Surrogate-model predictions

When P63/mmc Hf(10-10) on Cmcm ScSi(010) is calculated with surrogate r2SCAN+rVV10, the work of separation is 2.6 J/m². When P2_1/c hafnium oxide (10-1) with a P2_1/m titanium trisulfide (001) overlayer is calculated with surrogate r2SCAN+rVV10, the work of separation is 0.5 J/m². We ran surrogate r2SCAN+rVV10 on I4/mcm diiron boride (101) with a P6/mmm tantalum diboride (10-11) overlayer and found that its work of separation is 3.4 J/m². When F-43m copper(I) iodide (110) with a P4/mmm titanium aluminide (001) overlayer is calculated with surrogate r2SCAN+rVV10 (remark: this method failed a lab check: work of separation), the work of separation is 2 J/m². We ran surrogate r2SCAN+rVV10 on I4/mmm molybdenum disilicide (101) with a Pnma palladium monosilicide (111) overlayer and found that its work of separation is 2.9 J/m². When I41md TaP(101) on P21/c MoO2(010) is calculated with surrogate r2SCAN+rVV10, the work of separation is 2.2 J/m². We ran surrogate r2SCAN+rVV10 on Cmcm Hf3AlN(001) with an Im-3m niobium(100) overlayer and found that its work of separation is 4 J/m². When C2/m CuAl(001) with a Pm-3m ScPt3(100) overlayer is calculated with surrogate r2SCAN+rVV10, the work of separation is 5.1 J/m². When MgB-terminated magnesium diboride (10−14) (aluminium diboride type) with a platinum(001) overlayer is calculated with surrogate r2SCAN+rVV10 (remark: this method has passed no lab check, and failed one on pairs that react), the work of separation is 4.2 J/m². When Fm-3m cobalt(100) with a P6_3/mcm pentatitanium trisilicide (10-11) overlayer is calculated with surrogate r2SCAN+rVV10, the work of separation is 4.4 J/m². We ran surrogate r2SCAN+rVV10 on Fm-3m silver chloride (110) with a P6_3/mmc zinc(0001) overlayer (remark: this method failed a lab check: work of separation) and found that its work of separation is 1 J/m². When niobium carbide (001) (rock salt type) with an AgMg(110) overlayer is calculated with surrogate r2SCAN+rVV10 (remark: this method has passed no lab check, and failed one on pairs that react), the work of separation is 1.6 J/m².